# Machine-learning estimates for known or invented materials (not simulated directly)

With ML-r2SCAN, we obtain for ScYSe3 [Pnma] (at 300 K) a monoisotopic lattice thermal conductivity of 1.46 W m⁻¹ K⁻¹.
Calculations on Mo8V3 [R-3] with ML-r2SCAN yield a ρ(300 K) of 6.7 μΩ-cm.
With ML-r²SCAN+rVV10, we obtain for Sb(0001) on C(0001) (graphite structure) (remark: this method failed a lab check) a W_sep of 0.29 J/m^2.
Calculations on Fr3FeF6 [Fm-3m] with ML-r²SCAN+U (remark: without LO-TO splitting) yield a highest optical phonon frequency at Γ of 512 1/cm.
Calculations on rhodium in copper at 450 K with ML-r2SCAN yield a Gibbs energy of GB segregation of -0.13 eV.
With ML-r²SCAN, quasi-harmonic to first order, we obtain for PdW3B3 [Cmcm] a mean linear thermal expansion coefficient at room temperature from r2SCAN of 6.0 ppm/°C.
Calculations on Ga8InAl7As8P8 [P2/c] with ML-r2SCAN yield a ΔE_f of -0.53 eV/atom.
With ML-r2SCAN, we obtain for Rh2FeV [I4/mmm] a plasma frequency of 5.05 eV.